Estimated by a model fitted to DFT

Magnesium substituting for hafnium beside arsenic substituting for hafnium in polar orthorhombic HfO2 was studied in ML-HSE06, where its binding energy (positive if they attract) (As_Hf(+1) + Mg_Hf(0) → As_Hf–Mg_Hf(+1)) equals 0.88 eV.